Rough figures, taken from calculations and perturbed at random

An O vacancy (V$_{\mathrm{O}}$) in rhombohedral AlLaO$_{3}$ (R$\bar{3}$c) was studied in approximate HSE06, where its (2+/+) level's depth below the conduction band minimum equals 1.5 eV.